ML estimates for possibly hypothetical materials.

Formula & Symmetry & Case & Theory & Remark & Result \\
\hline
NbPd$_6$Cd(104) surface & P4/mmm & - & ML-DFT (r2SCAN) & - & work function 4.75 eV \\
Tc$_8$Pd$_2$O & C2/m & - & ML-DFT (r2SCAN) & - & free-carrier plasma frequency 4.00 eV \\
FeNbO$_4$ (iron(III) niobate) & P-1 & - & ML-HSEsol & without LO-TO splitting & maximum zone-center phonon frequency (no LO-TO splitting) 884 cm-1 \\
a-Te$_{0.49}$S$_{0.51}$ & - & - & an ML model of a learned potential & - & dens. 4.26 g/cc \\
Al$_{0.6}$Si$_{0.4}$O$_{1.7}$/SiGe$_3$ gate stack & - & - & ML-r²SCAN with hybrid band edges & a learned potential made the glass; this method failed a lab check & conduction-band offset (Al$_{0.6}$Si$_{0.4}$O$_{1.7}$ minus SiGe$_3$) 3.13 eV \\
Pt$_2$Te$_3$(0001) on GaS(0001) & - & - & ML-r²SCAN+rVV10 with HSE06 band edges & this method failed a lab check & electron Schottky barrier 0.80 eV \\
GeAs$_9$ & P-4 & - & ML-DFT (r2SCAN) & - & E$_{form}$ 0.06 eV/atom \\
PdS & P42/m & F on S's site & ML-r²SCAN with HSE06 band edges & further charges may be stable & charge-state transition level (+1/0) referenced to the VBM 0.80 eV \\
MgIn$_2$SiN$_4$ & I-42m & - & ML-DFT (r2SCAN) & - & shear modulus 78 GPa \\
N2Se3 & R-3m & - & ML-DFT (r2SCAN) & - & electronic contribution to the dielectric constant 12.5 \\
Y$_3$GaTe$_6$ & Cmc2$_1$ & nickel-on-gallium substitution (Ni$_{\mathrm{Ga}}$) & ML-r²SCAN with HSE06 band edges & further charges may be stable & charge-state transition level (0/-1) referenced to the VBM 0.24 eV \\
a-W$_{0.96}$Y$_{0.04}$O$_{2.94}$ & - & - & ML-DFT (r2SCAN) & a learned potential made the glass & static relative permittivity 11.8 \\
amorphous Ge26As16S58 & - & - & an ML model of a learned potential & - & dens. 2.93 g/cc \\
AsN (arsenic nitride) & P2$_1$3 & - & ML-r²SCAN+rVV10 & - & estimated bandgap 3.17 eV \\
Pm-3m RbCaF3(100) on Fm-3m SrSe(100) & - & - & ML-r²SCAN+rVV10 with HSE06 band edges & - & valence-band offset (RbCaF$_3$ minus SrSe) -5.03 eV \\
NiHfO3 & R3c & - & ML-r²SCAN+U & - & m$_e$* 9.5 m0 \\